Values estimated by a neural network for materials that may not exist

- CdSrSiO4 (#143), at 300 K: ML-DFT (r2SCAN) tunnelling percent of conductivity 27.2
- La4HfAl3Cu11Sn2 (#160): ML-DFT (r2SCAN) mean interband ε2 from 800 to 2500 nm 41.3
- BaGaH5 (#33), at 300 K: ML-DFT (r2SCAN) median speed (heat carriers) 1.83 km/s
- Sc2V4SiGe2Ru3 (#99): ML-DFT (r2SCAN) resistivity times mean free path along worst axis 87 ×10⁻¹⁶ Ω m²
- L12 NbRh3(111)/hexagonal Ti5Si3(0001) junction: ML-r2SCAN+rVV10 contact potential 1.51 eV
- BaPd(SO4)2 (#12), at 300 K: ML-DFT (r2SCAN) lattice thermal conductivity (c) 0.85 W/(m K)
- tetragonal Cu2HgSiTe4(001)/tetragonal CdSnP2(100) junction: ML-r2SCAN+rVV10 interface dipole -0.16 eV
- C8H12N2O4 (#14): ML-r2SCAN + spin-orbit coupling valence spin splitting coefficient α 0.0000 eV Å
- SrZnBiF7 (#14): ML-r2SCAN+U elastic constant (C11) 98 GPa
- Hf3W(PO4)6 (#146): ML-DFT (r2SCAN) mean longitudinal polar phonon 79.2 meV
- Pr7BiO8I8 (#99): ML-DFT (r2SCAN) mean phonon frequency 194 cm-1
- Ba7CaAg8As8S24 (#2): ML-DFT (r2SCAN) hole mass (along c) 2.08 m_e